| formula | symmetry | case | theory | E_f (close antisite pair) [eV] |
|---|---|---|---|---|
| CoErC₂ | Amm2 | cobalt–erbium anti-site defect pair, charge: 0 | ML-r2SCAN | 7.2 |
| InMn₂Ca₂Sb₂As | Cmcm | manganese–antimony anti-site defect pair, charge: 0 | ML-r2SCAN | 2.9 |
| ZnP4Ir2Rh7Au9 | Cmcm | Au and Rh on each other's sites, charge: 0 | ML-r2SCAN | 0.5 |
| sodium metaphosphate (NaPO₃) | R3c | sodium–phosphorus anti-site defect pair, charge: 0 | ML-r2SCAN | 4.9 |
| TaIrSr₂O₆ | C2/m | strontium–iridium anti-site defect pair, charge: 0 | ML-r2SCAN+rVV10 | 3.7 |
| calcium scandate (CaSc₂O₄) | Pna2₁ | calcium–scandium anti-site defect pair, charge: 0 | ML-r2SCAN | 1.4 |
| Au₂LaSi₂ | P4/nmm | gold–silicon anti-site defect pair, charge: 0 | ML-r2SCAN | 0.5 |
| Sc₂Te | P6₃/mmc | tellurium–scandium anti-site defect pair, charge: 0 | ML-r2SCAN | 3.6 |
| Mn₃HfC₄ | Pm3̄m | hafnium–manganese anti-site defect pair, charge: 0 | ML-r2SCAN | 0.0 |
| CuRhLaCa | Amm2 | copper–rhodium anti-site defect pair, charge: 0 | ML-r2SCAN | 0.1 |
| HfSi2N4 | R-3m | Hf and Si on each other's sites, charge: 0 | ML-r2SCAN | 2.0 |
| Pd₂Sb₃ | P3̄m1 | antimony–palladium anti-site defect pair, charge: 0 | ML-r2SCAN | 1.9 |
| Si₂H₁₄C₇N₈ | Aea2 | carbon–nitrogen anti-site defect pair, charge: 0 | ML-r2SCAN | 0.5 |
| Sc₂Ca | P6/mmm | scandium–calcium anti-site defect pair, charge: 0 | ML-r2SCAN | 0.5 |
| ThZr4C3N2 | Pm-3m | C and N on each other's sites, charge: 0 | ML-r2SCAN | -0.2 |
| Ta4SiC2 | Cmcm | Si and Ta on each other's sites, charge: 0 | ML-r2SCAN | 4.7 |
| Cu₂Ga₃AlCa₂ | P3m1 | copper–aluminum anti-site defect pair, charge: 0 | ML-r2SCAN | 0.4 |
| In₃AgHf₂ | P4/mmm | indium–silver anti-site defect pair, charge: 0 | ML-r2SCAN | 0.4 |
| Co₂SmSi₂ | P4/nmm | silicon–cobalt anti-site defect pair, charge: 0 | ML-r2SCAN | 1.3 |
| PdTbTe₂ | Pnma | palladium–tellurium anti-site defect pair, charge: 0 | ML-r2SCAN | 2.4 |
| AuTi₃ | Pm3̄n | gold–titanium anti-site defect pair, charge: 0 | ML-r2SCAN | 1.4 |
| RhPtSnAlEr₂ | Immm | erbium–rhodium anti-site defect pair, charge: 0 | ML-r2SCAN | 3.0 |
| Al₂₀Au₂La | Fd3̄m | aluminum–gold anti-site defect pair, charge: 0 | ML-r2SCAN | 0.9 |
| V3Se4 | R-3 | V and Se on each other's sites, charge: 0 | ML-r2SCAN | 6.8 |
| CaCuAu11 | C2/m | Cu and Au on each other's sites, charge: 0 | ML-r2SCAN | 0.0 |
| NdGd₂S₆ | C2/c | gadolinium–neodymium anti-site defect pair, charge: 0 | ML-r2SCAN | 0.1 |
| Ga₂Ca₂O₅ | Ima2 | calcium–gallium anti-site defect pair, charge: 0 | ML-r2SCAN | 2.5 |
| AlW₂C | P6₃/mmc | aluminum–tungsten anti-site defect pair, charge: 0 | ML-r2SCAN | 1.3 |
| Al₂Mn₆Y₃ | Im3̄m | aluminum–manganese anti-site defect pair, charge: 0 | ML-r2SCAN | 0.3 |
| Ag2InBS4 | I-4 | B and In on each other's sites, charge: 0 | ML-r2SCAN | 0.9 |
| Co2CuGe | I4/mmm | Ge and Cu on each other's sites, charge: 0 | ML-r2SCAN | 0.7 |
| Sb₃RhS₃O | P2₁2₁2₁ | rhodium–antimony anti-site defect pair, charge: 0 | ML-r2SCAN | 3.0 |